Estimated by a model fitted to DFT

{"compound": "α-Al2O3", "space_group": "R-3c", "system": "single Y atom replacing Al directly beside the Zr_Al substitutional defect", "method": "ML-predicted HSE06", "remark": "shallow levels aren't counted", "+1/0 charge-state transition energy above the VBM [eV]": 5.96}
{"compound": "HfO2", "space_group": "Pca21", "system": "interstitial manganese diffusion, polar orthorhombic, charge +1", "method": "ML-estimated r2SCAN", "long-range migration barrier [eV]": 2.34}